Machine-learning estimates, not calculations

* SnS2 (0001)/Ba2PbO4 (001) interface: ML-predicted r2SCAN+rVV10 work of separation 0.42 J/m²
* Pm-3m TbMg(110) on Pm-3m Cu3Au(111): ML-predicted r2SCAN+rVV10 work of separation 2.77 J/m²
* Fm-3m Co2MnAl(100) on I4/mmm HfH2(101): ML-predicted r2SCAN+rVV10 work of separation 3.37 J/m²
* F-43m BN(100) on I-42d CdGeAs2(100): ML-predicted r2SCAN+rVV10 work of separation 1.13 J/m²